Surrogate-model predictions

## TiAl (101)/WC-terminated W2C (110) interface
ML-estimated r2SCAN+rVV10 results
remark: this method has passed no lab check, and failed one on pairs that react
W_sep: 4.12 J m⁻²

## I4/mcm CuAl2(110) on Pm-3m AuZn(110)
ML-estimated r2SCAN+rVV10 results
W_sep: 2.32 J m⁻²

## hexagonal Nb2AlC (0001) covered by cubic Al (100)
ML-estimated r2SCAN+rVV10 results
W_sep: 4.28 J m⁻²

## orthorhombic Ag3Sn (001) covered by cubic NdHg (100)
ML-estimated r2SCAN+rVV10 results
W_sep: 2.05 J m⁻²

## Re (0001)/MgB2 (10−11) interface
ML-estimated r2SCAN+rVV10 results
remark: this method has passed no lab check, and failed one on pairs that react
W_sep: 4.13 J m⁻²

## cubic Ir2P (111) covered by cubic Ni3Si (110)
ML-estimated r2SCAN+rVV10 results
W_sep: 4.75 J m⁻²

## orthorhombic TiSi (210) covered by cubic ZrC (100)
ML-estimated r2SCAN+rVV10 results
W_sep: 2.04 J m⁻²

## tetragonal InGaP2 (100) [zincblende (110)] covered by rhombohedral Ca2PI (10-14)
ML-estimated r2SCAN+rVV10 results
W_sep: 0.6 J m⁻²